Neither calculated nor measured, every value below is a machine-learned model's estimate of what the named method would find. Some random noise has been added.

The entry for Cl on F's site next to Si on Ca's site in CaF2 (Fm-3m) records the ML-DFT-HSE06 complex binding energy (neutral defects, energy released on pairing) as about 0.9 eV.
The ML-DFT-HSE06 binding energy (positive if they attract) (between neutral defects) for Nb substituting for Si next to Ag at an interstitial site in zinc-blende Si0.5Ge0.5 (F-43m, #216, ordered alloy) is 2.27 eV.
For the complex binding energy (neutral pair from neutral constituents, isolated defects minus complex) of a complex of an As dopant on an O site and a Mn dopant on an Y site in cubic yttrium sesquioxide (Ia-3), ML-DFT-HSE06 yields 2.1 eV.
What does ML-DFT-r2SCAN give for the segregation energy (dopant energy at the best interface site minus that inside the semiconductor) of the Zn_Si substitutional defect at the interface of BeAu (relaxed from COD 1510595) on Si(001) (remark: an idealized interface)? -1.55 eV.
When a vanadium interstitial neighboring lithium replacing zirconium in monoclinic ZrO2 (P21/c) is treated with ML-DFT-HSE06, the E_bind (isolated defects minus complex) for neutral pair from neutral constituents is about 7.7 eV.
Property: best-site segregation energy (interface minus semiconductor interior); system: one carbon atom in place of a host Si atom sitting between the Au film and the SiGe(110) surface (remark: an idealized interface); ML-DFT-r2SCAN value: about -0.1 eV.
Evaluating the binding energy for neutral defects (positive = bound) for substitutional Cl complexed with Co in an interstitial position (Cl$_{\mathrm{Ge}}$–Co$_{\mathrm{i}}$) in Ge with ML-DFT-HSE06 gives 2.05 eV.
What does ML-DFT-HSE06 give for the E_bind (positive means attraction) for neutral pair from neutral constituents of a pair made of an As-on-S substitution and an O-on-S substitution in zinc-blende ZnS? about 0.6 eV.
With exchange and correlation described by ML-DFT-HSE06, the pairing energy (energy released on pairing) for neutral defects for a defect pair of a Pt interstitial and an Y atom occupying a Ge lattice site (Pt_{i}–Y_{Ge}) in rutile GeO2 is about 3.5 eV.
According to ML-DFT-r2SCAN, the dopant segregation energy (positive if the dopant prefers the semiconductor interior to every interface site) for an interface between Sb and SiGe(110) containing a single silver interstitial (remark: an idealized interface) equals about -2.03 eV.
ML-DFT-HSE06 puts the interstitial trapping energy for one carbon atom in an interstitial position attached to a vacant site bordered by one Zn in substitutional positions in diamond cubic elemental silicon (remark: all defects neutral) at about 5.61 eV.
According to ML-DFT-r2SCAN, the segregation energy (dopant energy at the best interface site minus that inside the semiconductor) for the zinc interstitial located at the Si(111)/VIr boundary (remark: an idealized interface) equals about -1.46 eV.
